Estimated by a model fitted to DFT

With surrogate r2SCAN+rVV10, we obtain for a CuGaTe2(110)/Sc2Te3(001) junction a W_sep of 0.9 J m⁻².
Calculations on an IrGe4(10-10)/Mo2N(100) junction with surrogate r2SCAN+rVV10 yield a W_sep of 2.6 J m⁻².
Calculations on a Ti2O(01-11)/Ag(110) junction with surrogate r2SCAN+rVV10 yield a W_sep of 2.2 J m⁻².
Calculations on an IrSi(101)/CoAl(110) junction with surrogate r2SCAN+rVV10 yield a W_sep of 3.8 J m⁻².
With surrogate r2SCAN+rVV10, we obtain for a Ni3N(10-11)/ScNiBi(110) junction (remark: this method failed a lab check: work of separation) a W_sep of 3 J m⁻².
With surrogate r2SCAN+rVV10, we obtain for a Sr2In2O5(100)/CoCr2O4(100) junction a W_sep of 3.6 J m⁻².
With surrogate r2SCAN+rVV10, we obtain for a LaBi(100)/NbIr(100) junction a W_sep of 2.5 J m⁻².
With surrogate r2SCAN+rVV10, we obtain for Fm-3m HoTe(100) on Fm-3m TaC(100) a W_sep of 1.3 J m⁻².
With surrogate r2SCAN+rVV10, we obtain for a Th(111)/KBr(100) junction (remark: this method failed a lab check: work of separation) a W_sep of 0.3 J m⁻².
With surrogate r2SCAN+rVV10, we obtain for an InTe(100)/ZrSi2(021) junction a W_sep of 0.9 J m⁻².
Calculations on a Mo2C(111)/Ta3B2(111) junction with surrogate r2SCAN+rVV10 yield a W_sep of 5.1 J m⁻².
With surrogate r2SCAN+rVV10, we obtain for WSi2(110) covered by Sc(0001) (remark: this method has passed no lab check, and failed one on pairs that react) a W_sep of 3.7 J m⁻².
Calculations on a cubic GaN(110)/Al4C3(0001) junction with surrogate r2SCAN+rVV10 yield a W_sep of 1.6 J m⁻².
With surrogate r2SCAN+rVV10, we obtain for a Pt5Se4(001)/Zr3AlN(010) junction a W_sep of 3.5 J m⁻².
With surrogate r2SCAN+rVV10, we obtain for Fm-3m TaN(100) on Fm-3m Yb(110) a W_sep of 1.5 J m⁻².
Calculations on N-terminated tungsten carbide-type TaN(0001) covered by Pt(111) with surrogate r2SCAN+rVV10 (remark: this method has passed no lab check, and failed one on pairs that react) yield a W_sep of 2.4 J m⁻².
Calculations on Pnma GeSe(100) on P-3m1 ZrSe2(0001) with surrogate r2SCAN+rVV10 yield a W_sep of 0.3 J m⁻².
With surrogate r2SCAN+rVV10, we obtain for a MnO2(110)/CuInSe2(101) junction a W_sep of 1.2 J m⁻².
Calculations on a Nb2GaC(0001)/LaLuO3(100) junction with surrogate r2SCAN+rVV10 (remark: this method failed a lab check: work of separation) yield a W_sep of 2.1 J m⁻².
With surrogate r2SCAN+rVV10, we obtain for a TaAs2(10-1)/CdCl2(0001) junction (remark: this method failed a lab check: work of separation) a W_sep of 0.2 J m⁻².
Calculations on a MoN(11-20)/BaCu2O2(100) junction with surrogate r2SCAN+rVV10 (remark: this method failed a lab check: work of separation) yield a W_sep of 1.6 J m⁻².
With surrogate r2SCAN+rVV10, we obtain for a Cr(110)/Rh(100) junction a W_sep of 5.6 J m⁻².
With surrogate r2SCAN+rVV10, we obtain for a CaZn2P2(10-11)/NaCl(100) junction a W_sep of 0.5 J m⁻².
With surrogate r2SCAN+rVV10, we obtain for a ZrW2(100)/Cr3C2(001) junction a W_sep of 5.4 J m⁻².